# Learned estimates of DFT results for materials that may not exist (not calculations)

Ba4AlGa3Pt8 (space group P2/m) by ML-r2SCAN → electrical resistivity at 300 K 33.6 uOhm cm
Zr2Sc3Nb8V8W3 (space group P3m1) by ML-PBEsol → electrical resistivity at 300 K 145 uOhm cm
NiZnGa2 (space group I4/mmm) by ML-r2SCAN → electrical resistivity at 300 K 15.3 uOhm cm
Sc3Ta2Al11Cr8Ru3 (space group I4/mmm) by ML-r2SCAN → electrical resistivity at 300 K 103 uOhm cm